Rough figures, taken from calculations and perturbed at random.

Applied to the cubic BAs(110)/trirutile-type MgTa2O6(101) heterojunction, approximate r²SCAN+rVV10 with HSE06 band edges gives the valence band offset E_v(BAs) − E_v(MgTa2O6) as 3.37 eV.
Here the valence band offset E_v(LaOS) − E_v(BaSi2O5) for Cmce LaOS(111) on Pnma BaSi2O5(100) is given by approximate r²SCAN+rVV10 with HSE06 band edges as about 3.09 eV.
[approximate r²SCAN+rVV10 with HSE06 band edges] The valence band offset E_v(ZnGa2O4) − E_v(Cu2O) for the cubic ZnGa2O4(110)/cuprite Cu2O(110) heterojunction is -3.02 eV.
For the rhombohedral Al2O3(11-23)/tetragonal Ba4Sb2O(001) heterojunction, approximate r²SCAN+rVV10 with HSE06 band edges gives the valence band offset E_v(Al2O3) − E_v(Ba4Sb2O) as about -4.58 eV.
The approximate r²SCAN+rVV10 with HSE06 band edges prediction for the valence band offset E_v(CaGe2O5) − E_v(GeS) of the triclinic CaGe2O5(10-1)/orthorhombic GeS(001) heterojunction is -1.9 eV.
Turning to the monoclinic As2Te3(100)/trigonal BaSb2O6(10-11) heterojunction, the approximate r²SCAN+rVV10 with HSE06 band edges valence band offset E_v(As2Te3) − E_v(BaSb2O6) amounts to about 3.2 eV.
The value we adopt for the approximate r²SCAN+rVV10 with HSE06 band edges valence band offset E_v(CaSnO3) − E_v(BaZnOS) of the orthorhombic CaSnO3(010)/orthorhombic BaZnOS(010) heterojunction is about -0.7 eV.
For the antiferroelectric PbZrO3(100)/SiO2(100) (P41212) heterojunction, we find the approximate r²SCAN+rVV10 with HSE06 band edges valence band offset E_v(PbZrO3) − E_v(SiO2) to be 3.3 eV.
